Surrogate-model predictions

At the ML-r²SCAN+rVV10 level, Ba2OTe(001) (P4/nmm)/KF(100) (Fm-3m) shows a work of interfacial separation of 0.27 J m⁻².